Estimates for ideal, clean interfaces

film of CuAu (110) on yttrium oxide (110) by ML-r2SCAN+rVV10 (remark: this method failed a lab check: work of separation) -> ideal work of separation 1.13 J m⁻²
Sb(0001) on Sr-ended SrVO3(001) (cubic perovskite structure) by ML-r2SCAN+rVV10 (remark: this method has passed no lab check, and failed one on pairs that react) -> ideal work of separation 0.62 J m⁻²